ML-r²SCAN predicts that YNi2RuGa4 (R-3m) has a ρλ product along the best axis of 12.0 ×10⁻¹⁶ Ω m².
ML-r²SCAN gives In2Si3As2PbO15 (P1) a F_vib(50 K) of 82.7 meV per atom.
ML-r²SCAN gives Ti2MoB2 (P4/mbm) a T_Debye of 763 K.
ML-HSE06 predicts that O on P's site in AgP10 (P-1) (remark: further charges may be stable) has a (0/+) CTL below the CBM of 0.69 eV.